compound & space group & theory & result \\
\hline
SrPt(PO4)2 & C2/m & ML-r2SCAN & mh* 2.96 m_0 \\
Ac1 Mo1 O8 V2 & P-3 & ML-r²SCAN+U & mh* 4.7 m_0 \\
Ag2 Mg1 S4 Sn1 & P-42m & ML-HSE06 with spin-orbit coupling where it matters, averaged at 300 K, over all directions & HSE06 mean hole effective mass mh* 0.94 m_0 \\
C16H8O3 & P-1 & ML-r2SCAN & mh* 6.2 m_0 \\
Bi1 O9 Pr2 Ti3 & Pnma & ML-r²SCAN+U & mh* 9.8 m_0 \\
C12H24S4 & P21 & ML-r²SCAN+rVV10 & mh* 4.9 m_0 \\
Ca3 Cs8 Pb1 S4 Se4 & P312 & ML-r²SCAN+rVV10 & mh* 8.6 m_0 \\
Al1 Br1 Te1 & C2/m & ML-r²SCAN+rVV10 & mh* 0.86 m_0 \\
Ag2 S1 Se1 Sr1 & P3m1 & ML-r²SCAN+rVV10 & mh* 0.80 m_0 \\
Br12 Cl4 F8 In8 Nb3 Np1 & P-1 & ML-r²SCAN+rVV10 & mh* 10.2 m_0 \\
I4 Tl1 Y1 & C2/m & ML-r²SCAN+rVV10 & mh* 0.66 m_0 \\
Au1 F4 Rb1 & C2/c & ML-r2SCAN & mh* 7.0 m_0 \\
C12H14Cl2O2S2 & P-1 & ML-r²SCAN+rVV10 & mh* 6.8 m_0 \\
Ag1 Al1 S3 Sr1 & P21/m & ML-r2SCAN & mh* 0.88 m_0 \\
O8 Pt3 S4 Y4 & C2/c & ML-r2SCAN & mh* 1.80 m_0 \\
C1 Ca3 Cu2 Hf2 O11 & Imma & ML-r2SCAN & mh* 2.80 m_0 \\
Au1 Sr1 Te3 Y1 & Pnma & ML-r²SCAN+rVV10 & mh* 0.47 m_0 \\
RaMnO2Br & Cmcm & ML-r²SCAN+U & mh* 4.8 m_0 \\
Au6 Rb4 S2 Se3 & P31m & ML-r²SCAN+rVV10 & mh* 2.17 m_0 \\
B6 F24 Pd1 Sr2 & P42/nmc & ML-r²SCAN+rVV10 & mh* 35 m_0 \\
As1 Br1 Cs1 F3 & P-1 & ML-r2SCAN & mh* 8.9 m_0 \\
SrGe(PO4)2 & P-3 & ML-r2SCAN & mh* 2.43 m_0 \\
K2LiAgSnIrF12 & C2 & ML-r2SCAN & mh* 20.3 m_0 \\
Fe2 Li2 O1 Se2 & I4/mmm & ML-r2SCAN & mh* 4.1 m_0 \\